{"compound": "VCoSi/ZnS(001) metal-semiconductor junction", "method": "ML-DFT-r2SCAN", "interface energy [J m-2]": 1.71}
{"compound": "ZrC/InGaAs2(001) metal-semiconductor junction", "method": "ML-DFT-r2SCAN", "interface energy [J m-2]": 0.30}
{"compound": "PtSn on GaAs(001)", "method": "ML-DFT-r2SCAN", "interface energy [J m-2]": 0.89}
{"compound": "NiZn/β-Ga2O3(-201) metal-semiconductor junction", "method": "ML-DFT-r2SCAN", "interface energy [J m-2]": 1.11}
{"compound": "ZrIr2/SiGe(110) metal-semiconductor junction", "method": "ML-DFT-r2SCAN", "interface energy [J m-2]": 0.24}
{"compound": "ZrSi2/Cd2SeTe(001) metal-semiconductor junction", "method": "ML-DFT-r2SCAN", "interface energy [J m-2]": -0.29}
{"compound": "YPt2/AlN(10-10) metal-semiconductor junction", "method": "ML-DFT-r2SCAN", "interface energy [J m-2]": 1.58}
{"compound": "TaPt3/α-Ga2O3(0001) metal-semiconductor junction", "method": "ML-DFT-r2SCAN", "interface energy [J m-2]": 1.48}
{"compound": "NiSb2/AlP(001) metal-semiconductor junction", "method": "ML-DFT-r2SCAN", "interface energy [J m-2]": 1.01}
{"compound": "ZrB2/Si(110) metal-semiconductor junction, with interfacial Te", "method": "ML-DFT-r2SCAN", "interface energy [J m-2]": 1.77}
{"compound": "Fe2B on AlGaN2(000-1)", "method": "ML-DFT-r2SCAN", "interface energy [J m-2]": 3.06}
{"compound": "Zr5Ge3/β-Ga2O3(100) metal-semiconductor junction", "method": "ML-DFT-r2SCAN", "interface energy [J m-2]": -2.32}